Estimated by a model fitted to DFT

At the estimated HSE level, a Li–Zr defect pair (Li_Hf–Zr_Hf) in orthorhombic HfO2 (space group Pca2_1, No. 29) shows a binding energy E_b (> 0 is attractive) for Li_Hf^{•} + Zr_Hf^{×} → (Li_Hf-Zr_Hf)^{•} of 0.08 eV.

According to surrogate HSE, an Au–N defect pair (Au_C–N_i) in 4H-SiC (space group P6_3mc, No. 186) has a binding energy E_b (> 0 is attractive) for neutral defects of 1.56 eV.